Task: estimate the ML-r2SCAN+rVV10 result for P42/mnm GeO2(100) with a R3c LiNbO3(11-20) overlayer (remark: this method failed a lab check).
Answer: ideal work of separation (W_sep) 2.34 J/m^2

Task: estimate the ML-r2SCAN+rVV10 result for P63/mmc BN(0001) with a Pnma Sr3GeO(010) overlayer, lattice match 2 (remark: this method failed a lab check).
Answer: ideal work of separation (W_sep) 0.36 J/m^2